{"formula": "Be(BH4)2(10-1) slab", "sg": "C2/c", "xc": "ML-r²SCAN+rVV10", "surface energy γ [J m⁻²]": 0.10}
{"formula": "RbGaO3", "sg": "P2_1/c", "xc": "ML-r²SCAN and r²SCAN+rVV10", "electronic contribution to the dielectric constant": 2.60}
{"formula": "BaGaAgO3", "sg": "Cmcm", "case": "silver-on-barium antisite (Ag(Ba))", "xc": "ML-DD-RSH-CAM", "remark": "further charges may be stable", "acceptor ionization energy (-/0) [eV]": 1.21}
{"formula": "SrY2F8", "sg": "C2/m", "xc": "ML-DFT-r2SCAN", "me* [mₑ]": 1.11}
{"formula": "In0.1875Ga0.8125As0.375P0.625/In0.3125Al0.1875Ga0.5P (substrate: AlAs0.8125P0.1875(001))", "xc": "ML-HSE06 with spin–orbit coupling", "remark": "this method failed a lab check", "valence band step from In0.3125Al0.1875Ga0.5P to In0.1875Ga0.8125As0.375P0.625 [eV]": 0.29}
{"formula": "amorphous SiO2/HfO2 with an oxide layer of 50% Al and 50% Ga", "xc": "ML-DFT-r2SCAN", "remark": "a learned potential made the glass; this method failed a lab check; the HfO2 is largely crystalline", "threshold voltage shift [V]": 0.166}
{"formula": "PbTm2S4", "sg": "Pnma", "xc": "ML-DFT-HSE06", "remark": "without LO-TO splitting", "maximum zone-center phonon frequency (no LO-TO splitting) [cm⁻¹]": 344}
{"formula": "Y2Cu3ZnAl4(110) slab", "sg": "P-4m2", "xc": "an ML model of the study of adsorption in HSE06+D4 (starting from r²SCAN's structures)", "adsorption energy ΔE_H calculated with HSE06+D4 [eV]": -0.75}
{"formula": "Pb0.5Sr0.5SnO3/Ba0.5Sr0.5Hf0.25Ti0.75O3 (substrate: YGa0.75Lu0.25O3(001))", "xc": "an ML model of a dielectric-dependent hybrid with spin–orbit coupling", "remark": "this method failed a lab check", "valence band step from Ba0.5Sr0.5Hf0.25Ti0.75O3 to Sr0.5Pb0.5SnO3 [eV]": 0.55}
{"formula": "Sb/O-terminated diamond(111) interface", "xc": "ML-DFT-r2SCAN", "interface energy [J m⁻²]": -2.37}
{"formula": "Na2Pt3Sb", "sg": "R-3m", "xc": "ML-DFT-r2SCAN", "mean linear CTE at 300 K [ppm/K]": 16.1}
{"formula": "Sr2Ni3O5", "sg": "C2/c", "xc": "ML-DFT-r2SCAN", "E_form [eV/atom]": -1.82}
{"formula": "MnNi4Zn", "sg": "C2/m", "xc": "ML-DFT-r2SCAN", "bulk modulus K [GPa]": 178}
{"formula": "Ca2PBr", "sg": "Pc", "xc": "ML-r²SCAN and r²SCAN+rVV10", "electronic contribution to the dielectric constant": 5.18}
{"formula": "Co(10-10)/1L antimonene junction", "xc": "ML-r²SCAN+rVV10", "work of separation without relaxation [J m⁻²]": 2.33}
{"formula": "MgAu on Cd2SeTe(001)", "xc": "ML-r²SCAN with HSE06 band edges", "remark": "this method failed a lab check", "Schottky barrier Φn [eV]": -0.16}
{"formula": "glassy La0.5Ga0.45Sr0.05OxNy (N/(N+O) = 0.23)", "xc": "ML-DFT-r2SCAN", "remark": "a learned potential made the glass", "ΔEf [eV/atom]": -2.47}
{"formula": "Hf2Zr4ScIrPt2(001) slab", "sg": "Pmmn", "xc": "an ML model of the study of adsorption in HSE06 (starting from r²SCAN's structures)", "CO adsorption energy (HSE06) [eV]": -3.17}
{"formula": "As(01-12)/1L Bi2Se3 junction", "xc": "ML-r²SCAN+rVV10", "work of separation without relaxation [J m⁻²]": 0.33}
{"formula": "KBiMgBr6", "sg": "P312", "xc": "ML-r²SCAN+rVV10", "mh [mₑ]": 7.3}
{"formula": "melt-quenched amorphous Co14Fe63Sc23", "xc": "ML-DFT-r2SCAN", "remark": "a learned potential made the glass; the modulus is about 15% above a fully relaxed glass's", "Young's modulus of elasticity [GPa]": 107}
{"formula": "AgZn2F5", "sg": "Cmcm", "xc": "ML-DFT-r2SCAN", "κL (avg., isotopically pure, 300 K, r2SCAN-BTE) [W m⁻¹ K⁻¹]": 1.76}
{"formula": "Sr2HfZrO6", "sg": "P2_1/c", "case": "interstitial aluminum atom (Al(i))", "xc": "an ML model of the study of a defect (r²SCAN, against HSE06's band edges)", "remark": "further charges may be stable", "mid-gap defect formation energy in the most favourable chemical-potential limit [eV]": -0.53}
{"formula": "Mg2ScTaO6", "sg": "R3", "xc": "ML-DFT-r2SCAN", "ε(0)": 17.9}